Estimated by a model fitted to DFT

ML-estimated HSE06 gives Ag on Zn's site next to Mg on Zn's site in zinc-blende ZnS (F-43m) a binding energy (positive if they attract) (Ag_Zn(0) + Mg_Zn(0) → Ag_Zn–Mg_Zn(0)) of 0.1 eV.
ML-estimated r²SCAN predicts that Mo_i migration in titanium(IV) oxide (TiO2) (No. 141) (anatase, net charge +4) has a migration barrier of 1.72 eV.
ML-HSE06 predicts that a complex of Be at the Al position and a Ni interstitial defect (Be_Al–Ni_i) in wurtzite aluminium nitride (No. 186) (remark: shallow levels aren't counted) has a transition level above valence band (0/-1) of 3.43 eV.
estimated HSE06 predicts that a complex of Cu at the La position and an O self-interstitial (Cu_La–O_i) in hexagonal lanthanum sesquioxide has a binding energy (positive if they attract) (Cu_La(-2) + O_i(0) → Cu_La–O_i(-2)) of 0.4 eV.
ML-HSE06 predicts that interstitial Cr next to interstitial O in HfZrO4 (Pc) (an ordered alloy) (remark: shallow levels aren't counted) has a transition level above valence band (-3/-4) of 5.33 eV.
ML-predicted HSE06 predicts that a complex of F at the O position and a N interstitial defect (F_O–N_i) in monoclinic gallium sesquioxide (remark: shallow levels aren't counted) has a transition level above valence band (+2/+1) of 1.87 eV.
ML-estimated HSE06 predicts that a complex of C at the Zr position and a vanadium interstitial defect in monoclinic zirconium(IV) oxide (No. 14) has a binding energy (positive if they attract) (C_Zr(+1) + vanadium_i(+3) → C_Zr–vanadium_i(+4)) of 1.21 eV.
surrogate HSE06 predicts that a complex of Li at the B position and a Fe interstitial defect (Li_B–Fe_i) in boron nitride (BN) (No. 216) has a binding energy (positive if they attract) (Fermi level at the conduction band's bottom) of 0.79 eV.
ML-estimated HSE06 predicts that a complex of P at the O position and Sb at the Si position (P_O–Sb_Si) in disilicon dinitride oxide (Si2N2O) (No. 36) has a binding energy (positive if they attract) (P_O(-1) + Sb_Si(-1) → P_O–Sb_Si(-2)) of 0.33 eV.
estimated HSE06 predicts that Na on Ge's site next to a vacancy of O in α-quartz GeO2 (P3121) has a binding energy (positive if they attract) (Na_Ge(0) + v_O(+2) → Na_Ge–v_O(+2)) of 2.41 eV.
estimated HSE06 gives a complex of La at the In position and Sr at the Ga position (La_In–Sr_Ga) in indium gallium zinc oxide (InGaZnO4) (No. 10) (an ordered alloy) a binding energy (positive if they attract) (Fermi level at mid-gap) of 0.02 eV.
ML-r²SCAN predicts that P migration by the vacancy mechanism in In2O3 (Ia-3) (bixbyite, on O's site, paired with a vacancy of O, charge -1) has a migration barrier of 2.74 eV.
ML-predicted HSE06 predicts that a complex of Mg at the Mo position and Ta at the Mo position (Mg_Mo–Ta_Mo) in molybdenite (moly disulfide) (No. 194) (remark: shallow levels aren't counted) has a transition level above valence band (-2/-3) of 1.18 eV.
ML-predicted HSE06 predicts that a complex of I at the O position and Sc at the Al position (I_O–Sc_Al) in alpha-aluminum(III) oxide (remark: shallow levels aren't counted) has a transition level above valence band (-2/-3) of 8.05 eV.
ML-predicted HSE06 predicts that interstitial Li next to interstitial Li in zinc-blende GaAs (F-43m) has a binding energy (positive if they attract) (Li_i(+1) + Li_i(+1) → Li_i–Li_i(+2)) of -0.3 eV.
ML-HSE06 predicts that a complex of Mo at the Ga position and Ti at the Ga position (Mo_Ga–Ti_Ga) in α-gallium mononitride (remark: shallow levels aren't counted) has a transition level above valence band (+2/+1) of 1.99 eV.
surrogate HSE06 predicts that H migration by the vacancy mechanism in SiC (P63mc) (4H, on Si's site, paired with a vacancy of Si, charge -1) has a migration barrier of 5.24 eV.
estimated r²SCAN predicts that Ag migration by the interstitial mechanism in SiGe (F-43m) (ordered zinc-blende, charge 0) has a migration barrier of 0.5 eV.
estimated HSE06 gives K on Si's site next to interstitial Cr in diamond cubic Si (Fd-3m) a binding energy (positive if they attract) (K_Si(-2) + Cr_i(+1) → K_Si–Cr_i(-1)) of 1.55 eV.
ML-HSE06 predicts that a complex of Si on a lattice site and a vanadium interstitial defect in diamond (carbon) (remark: shallow levels aren't counted) has a transition level above valence band (+2/+1) of 1.81 eV.
ML-estimated r²SCAN gives Ba migration by the vacancy mechanism in InP (F-43m) (zinc-blende, on In's site, paired with a vacancy of In, charge -4) a migration barrier of 2.06 eV.
ML-estimated HSE06 predicts that a complex of Sr at the Hf position and a Cr interstitial defect (Sr_Hf–Cr_i) in monoclinic hafnium(IV) oxide (No. 14) (remark: shallow levels aren't counted) has a transition level above valence band (-1/-2) of 4.28 eV.
ML-predicted HSE06 gives a complex of Si at the As position and Zn at the Al position (Si_As–Zn_Al) in cubic aluminium arsenide a binding energy (positive if they attract) (Si_As(-1) + Zn_Al(-1) → Si_As–Zn_Al(-2)) of -0.58 eV.
ML-HSE06 predicts that Fe on Hf's site next to interstitial C in HfSiO4 (I41/amd) (remark: shallow levels aren't counted) has a transition level above valence band (-2/-4) of 5.82 eV.